Estimates for ideal, clean interfaces

compound; functional; remark; work of separation [J/m²]
Pnma HfSi(110) on Fm-3m Rh(100); ML-r²SCAN+rVV10; -; 5.18
monoclinic Cu6Sn5(110)/tetragonal CoPt(100); ML-r²SCAN+rVV10; -; 3.32
cubic CuAu3(110)/cubic VN(100); ML-r²SCAN+rVV10; -; 1.73
W(110) [Im-3m]/rhombohedral Sr2NBr(0001); ML-r²SCAN+rVV10; this method failed a lab check: work of separation; 0.51
hexagonal Nb3Se4(10-10)/cubic FeCo(110); ML-r²SCAN+rVV10; -; 1.96
hexagonal La(0001)/tetragonal In(101); ML-r²SCAN+rVV10; -; 2.07
trigonal PdTe2(0001)/tetragonal AgYTe2(101); ML-r²SCAN+rVV10; this method failed a lab check: work of separation; 0.48
I4/mmm BaO2(110) on Fm-3m NaBr(100); ML-r²SCAN+rVV10; -; 0.44
Cu(111) coating on Ti2N(101) (anti-rutile structure); ML-r²SCAN+rVV10; this method has passed no lab check, and failed one on pairs that react; 2.8
orthorhombic ZrSi(001)/orthorhombic GeF2(101); ML-r²SCAN+rVV10; this method failed a lab check: work of separation; 1.77
P63/mmc Co(10-10) on C2221 BaNb2O6(010); ML-r²SCAN+rVV10; this method failed a lab check: work of separation; 0.98
NiAl(110) on V-ended V3Si(111) (A15 structure); ML-r²SCAN+rVV10; this method has passed no lab check, and failed one on pairs that react; 3.59
R3m KBrO3(11-20) on R-3m RbSmS2(11-20); ML-r²SCAN+rVV10; -; 0.75
cubic Na3OCl(100)/tetragonal InGaSb2(001) [zincblende (100)]; ML-r²SCAN+rVV10; -; 1.23
cubic ScPtSb(110)/tetragonal BPO4(100); ML-r²SCAN+rVV10; -; 1.03
Rh(001) coating on TaN-terminated Ta2N(10−11) (ε-Fe2N structure); ML-r²SCAN+rVV10; this method has passed no lab check, and failed one on pairs that react; 4.17